Machine-learning estimates for real and hypothetical materials (not first-principles results)

Calculations on monoclinic Na2RuOsO6 (space group P21/c) with ML-r2SCAN meta-GGA yield a shear modulus of 94 GPa.
Calculations on Ti2FeC (space group Pnma) with ML-r2SCAN meta-GGA yield a shear modulus of 90 GPa.